compound  method  remark  CBO (second layer − the first layer) [eV]
LaSc0.75In0.25O3–potassium tantalate heterointerface, coherently strained to (001)-oriented LaScO3  an ML model of a dielectric-dependent hybrid with spin–orbit coupling  this method failed a lab check  -2.7